Surrogate-model predictions for real and hypothetical materials.

the InxAl1−xAs (x = 0.875)/In0.5Al0.5As0.5Sb0.5 heterojunction, (001) orientation, at the in-plane lattice constant of InP was studied in ML-HSE06+SOC (remark: this method failed a lab check), where its electron barrier from the first layer into the second equals 0.8 eV.
Within ML-r²SCAN+rVV10, the interface between Sn(100) and B-terminated aluminium diboride-type AlB2(0001) (remark: this method failed a lab check) is found to have a work of separation of 1.4 J/m².
Within ML-r²SCAN, amorphous Si30Mg12.2O28.9N28.9 (remark: a learned potential made the glass) is found to have a static dielectric constant of 8.
The (110) surface of SrCrN2 (space group P4/nmm) was studied in ML-r²SCAN, where its work function equals 2.8 eV.
monoclinic TlCuO2(10-1) surface (space group C2/m, monoclinic) was studied in ML-PBEsol, where its surface energy equals 0.3 J/m2.
Within ML-r²SCAN, LaB6 on Si(111) is found to have an interface energy of 1.5 J/m².
CuGa2 on diamond(001) was studied in ML-r²SCAN, where its interface energy equals 3.8 J/m².
orthorhombic Sr3Ga4O9 (space group Cmm2, orthorhombic) was studied in ML-r²SCAN, where its mean lattice thermal conductivity with one isotope of each element at 300 K by the Boltzmann equation in r2SCAN equals 1.7 W/(m K).
Within ML-r²SCAN, orthorhombic ErNiGa2 (space group Cmcm, orthorhombic) is found to have a plasma frequency of 4.2 eV.
Within ML-r²SCAN+rVV10 with HSE06 band edges, the SrIn2O4(001)/Si(111) heterojunction is found to have a valence offset (film less substrate) of -3.0 eV.
Within ML-r²SCAN, amorphous (Zr0.9Ge0.1)O2 (remark: a learned potential made the glass) is found to have a static dielectric constant of 22.
Within ML-r²SCAN and HSE06, tetragonal ordered Mg0.25Cd0.75S (space group P-4m2, tetragonal) is found to have a static dielectric constant of 8.
cubic CaO(211) surface (space group F-43m, cubic) was studied in ML-r²SCAN, where its ionization energy equals 3.5 eV.
Within an ML model of the study of adsorption in HSE06+D4 (starting from r²SCAN's structures), monoclinic Sr3V2Te4Rh5(10-1) surface (space group C2, monoclinic) is found to have an adsorption energy of H by HSE06+D4 of -0.7 eV.
Within ML-r²SCAN, a dilute Hf solute in cubic Mn (space group I-43m, cubic) is found to have a heat of solution from its element of -0.2 eV.
the interface between Ag(001) and anti-CdI2-type Nb2C(01−12) was studied in ML-r²SCAN+rVV10 (remark: this method failed a lab check), where its work of separation equals 2.5 J/m².
Within ML-r²SCAN+rVV10, amorphous titanium-tellurium-selenium (46 at.% Ti, 25 at.% Te and 29 at.% Se) (remark: a learned potential made the glass) is found to have a density of 5.0 g/cm³.
Within ML-HSE06, cubic HfCd2Au2O7 (space group Fd-3m, cubic) is found to have an electronic permittivity of 5.1.
RaPb2P2 (space group R-3m) was studied in ML-r²SCAN+rVV10, where its formation energy equals -0.5 eV/atom.
Within ML-r²SCAN+rVV10 with HSE06 band edges, Al on Mg's site in MgCdTe2 (space group Pmc21) (remark: further charges may be stable) is found to have a transition level above valence band (0/-1) of 2.4 eV.
the LaScO3/NaTaO3 heterojunction, (001) orientation, at the in-plane lattice constant of La0.5Y0.5ScO3 was studied in an ML model of a dielectric-dependent hybrid+SOC (remark: this method failed a lab check), where its hole barrier from the first layer into the second equals 0.0 eV.
hexagonal Ta3AuC2 (space group P63/mmc, hexagonal) was studied in ML-r²SCAN, where its bulk modulus equals 254 GPa.
The (101) surface of BaZnPF (space group P4/nmm) (from the bulk band edges) was studied in ML-HSE06, where its ionization energy equals 3.9 eV.
Within ML-r²SCAN, orthorhombic LiBeInSe3(310) surface (space group C2221, orthorhombic) is found to have an ionization energy of 6.1 eV.
Within ML-r²SCAN+rVV10, tetragonal BeSe (space group P4/nmm, tetragonal) is found to have a mean linear thermal expansion at 300 K of 11 ppm/K.
the AgNbO3/KTaxNb1−xO3 (x = 0.5) heterojunction, (001) orientation, at the in-plane lattice constant of KNbO3 was studied in an ML model of a dielectric-dependent hybrid+SOC (remark: this method failed a lab check), where its electron barrier from the first layer into the second equals 0.3 eV.
Within ML-r²SCAN with hybrid band edges, the a-Ta0.9Be0.1O2.35/3C-SiC interface (remark: a learned potential made the glass; this method failed a lab check) is found to have an electron barrier of 1.4 eV.
amorphous Al-Sn-In-Ga-O (cation ratio Al:Sn:In:Ga = 34:31:20:15) was studied in ML-r²SCAN (remark: a learned potential made the glass), where its static dielectric constant equals 13.
AlP/GaAs0.8125P0.125Sb0.0625 on GaAs(110) was studied in ML-HSE06+SOC (remark: this method failed a lab check), where its hole barrier from the first layer into the second equals -1.0 eV.
Within ML-r²SCAN+U, monoclinic Cu2Fe2Ti4O13 (space group C2/m, monoclinic) (remark: without LO-TO splitting) is found to have a highest zone-center phonon frequency of 789 cm-1.
Within ML-r²SCAN+rVV10, the interface between Cu(001) and TiSi2(001) (C54 type) (remark: this method failed a lab check) is found to have a work of separation of 3.3 J/m².
Within ML-PBEsol+U, CuGeO3 (space group Pmma) is found to have an electronic permittivity of 4.0.